Estimated by a model fitted to DFT

formula & method & remark & separation work [J/m²] \\
\hline
fluorite CaF₂(111) on top of rhombohedral GeSb₂Te₄(0001) & ML-predicted r2SCAN+rVV10 & - & 0.22 \\
Fd-3m Bi2Sn2O7(110) on I-42d CuAlS2(110) & ML-predicted r2SCAN+rVV10 & - & 0.95 \\
rhombohedral KLaS₂(10-11) on top of rhombohedral RbLuO₂(10-14) & ML-predicted r2SCAN+rVV10 & - & 0.43 \\
hexagonal NbN(10-12) on top of tetragonal MgSiAs₂(101) & ML-predicted r2SCAN+rVV10 & this method failed a lab check: work of separation & 2.74 \\